InZnSbTe in #160
functional: ML-r²SCAN+rVV10
electron effective mass: 0.07 m_e

glassy Ge0.07Sb0.03Te0.82Se0.08
functional: ML-r²SCAN+D3
remark: a learned potential made the glass
formation energy: 0.1 eV/atom

TcGa2Sc3SrBr2Cl9 in #9
functional: ML-r²SCAN
predicted band gap: 1.0 eV

crystalline FeZn/a-HfSiO4 interface
functional: ML-r²SCAN
remark: a learned potential made the glass
unrelaxed work of separation: 0.7 J/m²

body-centered cubic Mo(110) on B2 PrHg(100)
functional: ML-r²SCAN+rVV10
remark: this method failed a lab check
work of separation: 3.0 J/m²

Mg3YSn2Sb4 in #115
functional: ML-r²SCAN+rVV10
plasma frequency: 4.1 eV

Hf4GaC3 in P63/mmc
functional: ML-r²SCAN
plasma frequency: 3.6 eV

CoSi2(111)–arsenene monolayer interface
functional: ML-r²SCAN+rVV10 with HSE06 band edges
remark: this method failed a lab check
electron barrier: 0.8 eV